Rough figures, taken from calculations and perturbed at random

{"formula": "4H-SiC", "sg": "P63mc", "case": "substitutional Sc impurity at the Si site next to an O interstitial (Sc_Si–O_i)", "xc": "approximate HSE06", "binding energy (positive if they attract) (between neutral defects) [eV]": 1.71}
{"formula": "Si", "case": "substitutional Au next to substitutional P (Au_Si–P_Si)", "xc": "approximate HSE06", "binding energy (positive if they attract) (Au_Si(-1) + P_Si(+1) → Au_Si–P_Si(0)) [eV]": 1.07}